# Machine-learning estimates for materials that may not exist (not first-principles results)

| Crystal | Symmetry | Functional | Predicted bandgap [eV] |
|---|---|---|---|
| YMg6Ag6 | #71 | ML-r2SCAN | 0.00 |